monoclinic CaGe4O9 (C2), Al_Ge center by ML-hybrid DFT (HSE06) (remark: further charges may be stable) → trap level Et − Ev (0/−) 1.13 eV
orthorhombic NaGaH4 (Pnma), V_H center by ML-hybrid DFT (HSE06) (remark: further charges may be stable) → trap level Et − Ev (0/−) 4.16 eV
tetragonal SrCuTeF (P4/nmm), N_Te center by ML-hybrid DFT (HSE06) (remark: further charges may be stable) → trap level Et − Ev (0/−) 0.52 eV
InV3O9 (P63/mmc), interstitial H by ML-hybrid DFT (HSE06) (remark: further charges may be stable) → trap level Et − Ev (0/−) 4.02 eV
hexagonal YZn3N3 (P63/mmc), Mg_Y center by ML-r2SCAN with HSE06 band edges (remark: further charges may be stable) → trap level Et − Ev (0/−) 0.02 eV
La3CeO6 (R-3), Re on O's site by ML-hybrid DFT (HSE06) (remark: further charges may be stable) → trap level Et − Ev (0/−) 1.45 eV
hexagonal Dy3CuGeSe7 (P63), vanadium incorporated on the Ge sublattice by ML-r2SCAN with HSE06 band edges (remark: further charges may be stable; 4f levels left out) → trap level Et − Ev (0/−) 1.01 eV
monoclinic Sr(N3)F (P21/m), V_Sr center by ML-r2SCAN+rVV10 with HSE06 band edges (remark: further charges may be stable) → trap level Et − Ev (0/−) 1.32 eV
orthorhombic Cd3SeS2 (Fdd2), Li_Cd center by ML-r2SCAN+rVV10 with HSE06 band edges (remark: further charges may be stable) → trap level Et − Ev (0/−) 0.19 eV
monoclinic Ba2Sn2As3P (C2), V_P center by ML-hybrid DFT (HSE06) (remark: further charges may be stable) → trap level Et − Ev (0/−) 0.61 eV
tetragonal Cu2MgSiS4 (I-42m), Cu_Mg center by ML-r2SCAN with HSE06 band edges (remark: further charges may be stable) → trap level Et − Ev (0/−) 0.49 eV
Ca2PbO4 (Pbam), interstitial O by ML-hybrid DFT (HSE06) (remark: further charges may be stable) → trap level Et − Ev (0/−) 2.22 eV
orthorhombic MgV2O6 (Pbcn), Vac_V center by ML-hybrid DFT (HSE06) (remark: further charges may be stable) → trap level Et − Ev (0/−) 2.01 eV
tetragonal ordered Mg0.2Cd0.8Te (I-4m2), Li_Cd center by ML-r2SCAN+rVV10 with HSE06 band edges (remark: further charges may be stable) → trap level Et − Ev (0/−) 0.08 eV
tetragonal Cd2SnGeP4 (I-4), vanadium incorporated on the Sn sublattice by ML-hybrid DFT (HSE06) (remark: further charges may be stable) → trap level Et − Ev (0/−) 0.41 eV
monoclinic Ca2AuP (P21/m), Si_P center by ML-hybrid DFT (HSE06) (remark: further charges may be stable) → trap level Et − Ev (0/−) 0.24 eV
Al4CO4 (Cmc21), O on C's site by ML-hybrid DFT (HSE06) (remark: further charges may be stable) → trap level Et − Ev (0/−) 4.99 eV
SbSiTe3 (R-3), Cl on Te's site by ML-r2SCAN+rVV10 with HSE06 band edges (remark: further charges may be stable) → trap level Et − Ev (0/−) 0.73 eV
C5H4O3 (P212121), P on O's site by ML-hybrid DFT (HSE06) (remark: further charges may be stable) → trap level Et − Ev (0/−) 2.94 eV
MoSe2 (P63/mmc), Ta on Mo's site by ML-r2SCAN+rVV10 with HSE06 band edges (remark: further charges may be stable) → trap level Et − Ev (0/−) 0.10 eV
hexagonal GaSe (P63/mmc), Bi_Se center by ML-r2SCAN+rVV10 with HSE06 band edges (remark: further charges may be stable) → trap level Et − Ev (0/−) 0.29 eV
monoclinic CuGaTeS (Cc), Mg_Ga center by ML-r2SCAN with HSE06 band edges (remark: further charges may be stable) → trap level Et − Ev (0/−) 0.02 eV
CaF2 (Pnma), O on F's site by ML-DD-RSH-CAM (remark: further charges may be stable) → trap level Et − Ev (0/−) 6.82 eV
rhombohedral ZnBe3Se4 (R3m), V_Se center by ML-hybrid DFT (HSE06) (remark: further charges may be stable) → trap level Et − Ev (0/−) 2.57 eV
RbBSe3 (P21/c), Br on Se's site by ML-r2SCAN+rVV10 with HSE06 band edges (remark: further charges may be stable) → trap level Et − Ev (0/−) 1.14 eV
monoclinic BaZn2(PO4)2 (P21/c), K_Ba center by ML-hybrid DFT (HSE06) (remark: further charges may be stable) → trap level Et − Ev (0/−) 0.63 eV
orthorhombic Ca2Ge, N_Ge center by ML-r2SCAN with HSE06 band edges (remark: further charges may be stable) → trap level Et − Ev (0/−) 0.63 eV
rhombohedral Ba2Zr7O16 (R-3), Nb_Zr center by ML-hybrid DFT (HSE06) (remark: further charges may be stable) → trap level Et − Ev (0/−) 4.70 eV
monoclinic BaSi(PO4)2 (C2/m), K_Ba center by ML-r2SCAN with HSE06 band edges (remark: further charges may be stable) → trap level Et − Ev (0/−) 1.26 eV
monoclinic IrSbP (P21/c), P_Ir center by ML-hybrid DFT (HSE06) (remark: further charges may be stable) → trap level Et − Ev (0/−) 1.22 eV
tetragonal ordered In0.5Ga0.5N (I-42d), Sn_In center by ML-hybrid DFT (HSE06) (remark: further charges may be stable) → trap level Et − Ev (0/−) 2.11 eV
rhombohedral ZnSeTe2 (R3m), Ni_Zn center by ML-hybrid DFT (HSE06) (remark: further charges may be stable) → trap level Et − Ev (0/−) 0.46 eV